Estimated by a model fitted to DFT

* cubic CsPbBr3(110)/tetragonal Na2HgO2(001) interface: estimated r²SCAN+rVV10 work of separation 0.2 J/m²
* cubic Fe(110)/tetragonal PtS(110) interface: estimated r²SCAN+rVV10 (remark: this method failed a lab check: work of separation) work of separation 2.98 J/m²
* P4/nmm PaAs2(001) on Pnma TiB(001): estimated r²SCAN+rVV10 work of separation 2.34 J/m²
* trigonal Ti6O(0001)/tetragonal SrS2(001) interface: estimated r²SCAN+rVV10 (remark: this method failed a lab check: work of separation) work of separation 3.58 J/m²